# Values estimated by a neural network for known or invented materials

ML-r²SCAN+rVV10 predicts that amorphous B39H61 at 1.435 g/cm³ (remark: a learned potential made the glass) has a mean bond distance of 1.723 angstrom.

ML-r²SCAN+rVV10 predicts that amorphous Si66Sr19Al15 oxide (remark: a learned potential made the glass) has a mean bond distance of 1.925 angstrom.

ML-r²SCAN+rVV10 predicts that amorphous Fe59Si22Hf19 oxide (remark: a learned potential made the glass) has a mean bond distance of 1.963 angstrom.

ML-r²SCAN+rVV10 gives melt-quenched amorphous HfLaSiON (30.1 at.% Hf, 4.6 at.% La, 3.4 at.% Si, 37.7 at.% O and 24.1 at.% N) (remark: a learned potential made the glass) a mean bond distance of 2.161 angstrom.